formula; method; remark; W_sep [J/m2]
Pm-3m BaSnO3(100) with a Fd-3m C(111) overlayer; ML-r2SCAN+rVV10; this method failed a lab check; 2.89
F-43m AlAs(100) on P42/n Nb3Si(110); ML-r2SCAN+rVV10; this method failed a lab check; 3.32
Im-3m Li(110) on P4/mmm MnAl(001); ML-r2SCAN+rVV10; this method failed a lab check; 1.95
R-3m RbSmSe2(0001) with a P4_2/ncm AuI(001) overlayer; ML-r2SCAN+rVV10; this method failed a lab check; 0.24
F-43m InAs(100) on Pmn21 Cu2CdSiSe4(010); ML-r2SCAN+rVV10; this method failed a lab check; 0.53
Immm Rb2PtS2(011) with a Fddd Sc2Se3(001) overlayer; ML-r2SCAN+rVV10; this method failed a lab check; 0.50
R-3m Bi2Te3(0001) with a Pna2_1 ZnSiN2(100) overlayer; ML-r2SCAN+rVV10; this method failed a lab check; 0.41
Fm-3m SrO(100) with a P6_3mc CdBr2(0001) [4H polytype] overlayer, coincidence cell 2; ML-r2SCAN+rVV10; this method failed a lab check; 0.26
Fm-3m HfO2(111) with a Pnma CaH2(001) overlayer; ML-r2SCAN+rVV10; this method failed a lab check; 1.16
P6_3/mmc K3Sb(10-10) with a Fm-3m Cs2PtCl6(110) overlayer; ML-r2SCAN+rVV10; this method failed a lab check; 0.59
P42/nmc ZrO2(001) on I-42d MgGeAs2(001); ML-r2SCAN+rVV10; this method failed a lab check; 1.08
Fm-3m BaO(100) on I4/mmm Bi2O2Te(101); ML-r2SCAN+rVV10; this method failed a lab check; 0.73
P2_1/c Mg3P2O8(011) with a R-3c Ni3C(11-23) overlayer; ML-r2SCAN+rVV10; this method failed a lab check; 0.71
Fd-3m La2Sn2O7(100) with a Fm-3m ScS(100) overlayer; ML-r2SCAN+rVV10; this method failed a lab check; 2.10
Pnma GeS(100) on P21/m NbSe3(001); ML-r2SCAN+rVV10; this method failed a lab check; 0.35
I4/mmm MoSi2(001) with a Pm-3m ScF3(110) overlayer; ML-r2SCAN+rVV10; this method failed a lab check; 0.94
Fm-3m Ar(110) on Cmcm CsCuO(100); ML-r2SCAN+rVV10; this method failed a lab check; 0.12
F-43m AlAs(110) on P21/c SrBiO3(010); ML-r2SCAN+rVV10; this method failed a lab check; 2.32
P4/nmm PrOCl(001) with a R-3 CaPdF6(01-12) overlayer; ML-r2SCAN+rVV10; this method failed a lab check; 0.46
F-43m GaN(110) on I-42d CuAlS2(101); ML-r2SCAN+rVV10; this method failed a lab check; 1.20
C2/m In2Ge2O7(110) with a P4_2/mnm V8N(100) overlayer; ML-r2SCAN+rVV10; this method failed a lab check; 3.80
P4/nmm LaOF(001) with an I4/mcm Mo5Si3(100) overlayer; ML-r2SCAN+rVV10; this method failed a lab check; 1.40
Pca2_1 ZrO2(110) with a R-3m Bi(01-12) overlayer, coincidence cell 2; ML-r2SCAN+rVV10; this method failed a lab check; 0.57
P-62m NaO(0001) with a Pnma BaBr2(001) overlayer; ML-r2SCAN+rVV10; this method failed a lab check; 0.65